Values estimated by a neural network (not calculations)

ML-DFT-r2SCAN run on Sr3La13Mn6Ga2Rh6 (R-3m) finished: permittivity at 633 nm (ε2) = 17.8
ML-DFT-r2SCAN run on SrMg6Ge2PtAu10 (R3m) finished: permittivity at 633 nm (ε2) = 20.1
ML-DFT-r2SCAN run on ZnGa5 (P4/mmm) finished: permittivity at 633 nm (ε2) = 19.9
ML-DFT-r2SCAN run on Ti2AuAg (P4/mmm) finished: permittivity at 633 nm (ε2) = 15.9
ML-DFT-r2SCAN run on Mn2RbN (P6_3/mmc) finished: permittivity at 633 nm (ε2) = 6.8
ML-DFT-r2SCAN run on Zr2Nb2La2GaAl (P-4m2) finished: permittivity at 633 nm (ε2) = 23.2
ML-DFT-r2SCAN run on La2AlTiIr2 (Ibam) finished: permittivity at 633 nm (ε2) = 17.7
ML-DFT-r2SCAN run on CoMg2Al8 (C2/m) finished: permittivity at 633 nm (ε2) = 35.9
ML-DFT-r2SCAN run on Ca2Pt4Al3 (Cmce) finished: permittivity at 633 nm (ε2) = 15.1
ML-DFT-r2SCAN run on Ag4Au3Zn (I4/mmm) finished: permittivity at 633 nm (ε2) = 3.4
ML-DFT-r2SCAN run on WFe14NiBe32 (F-43m) finished: permittivity at 633 nm (ε2) = 21.3
ML-DFT-r2SCAN run on Ca4Y3Cu3B3Rh6 (Pmm2) finished: permittivity at 633 nm (ε2) = 16.0
ML-DFT-r2SCAN run on Hf3GaFe4 (P4/mmm) finished: permittivity at 633 nm (ε2) = 20.8
ML-DFT-r2SCAN run on CrIn3Ni10P4 (R-3m) finished: permittivity at 633 nm (ε2) = 16.7
ML-DFT-r2SCAN run on SrPd2Al5 (Immm) finished: permittivity at 633 nm (ε2) = 17.7
ML-DFT-r2SCAN run on MgPt7Se2 (I4/mmm) finished: permittivity at 633 nm (ε2) = 26.2
ML-DFT-r2SCAN run on Ca2Al2Ru2PtAu3 (Cm) finished: permittivity at 633 nm (ε2) = 19.9
ML-DFT-r2SCAN run on Sr2Mg2Ba3 (C2/m) finished: permittivity at 633 nm (ε2) = 6.6
ML-DFT-r2SCAN run on TiCoNi2 (I-4m2) finished: permittivity at 633 nm (ε2) = 37.8
ML-DFT-r2SCAN run on Sr2RhIr (Fm-3m) finished: permittivity at 633 nm (ε2) = 12.1
ML-DFT-r2SCAN run on BaGdO (P2_1/c) finished: permittivity at 633 nm (ε2) = 6.4
ML-DFT-r2SCAN run on La2Pt3Rh (R-3m) finished: permittivity at 633 nm (ε2) = 24.6
ML-r²SCAN+rVV10 run on Y2TeSc (P-4m2) finished: permittivity at 633 nm (ε2) = 12.5
ML-DFT-r2SCAN run on LaCu3Ga2 (P6/mmm) finished: permittivity at 633 nm (ε2) = 17.9